formula & space group & system & theory & remark & result \\
\hline
InVO4 & #109 & indium–vanadium anti-site defect pair, charge: 0 & ML-r2SCAN+U & - & ΔE for site exchange of a nearby atom pair 0.21 eV \\
Fm-3m PbTe(110) on R-3 BaSnF6(11-20) & - & - & ML-r2SCAN+rVV10 & this method failed a lab check & ideal work of separation (W_sep) 0.25 J/m² \\
BaSrPrTaO6 & #2 & - & ML-r2SCAN+rVV10 & - & compression modulus 143 GPa \\
crystalline Re3Cr gate on amorphous ZrO2 & - & - & ML-r²SCAN & a learned potential made the glass; this method failed a lab check & gate electrode EWF 4.20 eV \\
ordered Hg0.5Zn0.5Se & #15 & neutral point defect v_{Hg}, under mercury-rich conditions & ML-r²SCAN & - & formation energy E_f 1.84 eV \\
ScAlF6 & #148 & - & ML-r²SCAN & - & electronic contribution to the dielectric constant from r2SCAN 2.05 \\
a-SiO2/a-HfO2 (oxide layer: 75% Dy + 25% Sn) & - & - & ML-r²SCAN & a learned potential made the glass; this method failed a lab check; the HfO2 is largely crystalline & Vt shift -0.311 V \\
RhSe2 & #205 & neutral point defect v_{Se}, under selenium-rich conditions & ML-r2SCAN+rVV10 & - & formation energy E_f 1.51 eV \\
Np2O5 & #59 & - & ML-r²SCAN & - & ε(0) 21.5 \\
InSe(0001) (P6_3/mmc)/rhombohedral Bi2GeTe4(0001) heterointerface & - & - & ML-r2SCAN+rVV10 with HSE06 band edges & - & valence-band offset (InSe minus Bi2GeTe4) -0.50 eV \\
CsAgYBr5 & C2/c & - & ML-HSE06 & - & predicted band gap 4.32 eV \\
orthorhombic GeAsSe(001)/tetragonal AlInAs2(001) [zincblende (100)] heterointerface & - & - & ML-r2SCAN+rVV10 with HSE06 band edges & - & valence-band offset (GeAsSe minus AlInAs2) -1.41 eV \\
CaOsTeO6 & P312 & - & ML-r²SCAN & - & lattice contribution to the thermal conductivity at room temperature (directional average, single isotope per element, r2SCAN + BTE) 6.5 W/m·K \\
B in Ru at 800 K & - & - & ML-r²SCAN & - & grain boundary segregation free energy -1.60 eV \\
largely disordered AlCu gate on amorphous Al2O3 & - & - & ML-r²SCAN & a learned potential made the glass & rigid work of separation 1.81 J/m² \\
BaHo2FeS5(112) & #140 & - & ML-r²SCAN & - & specific surface energy 0.62 J/m² \\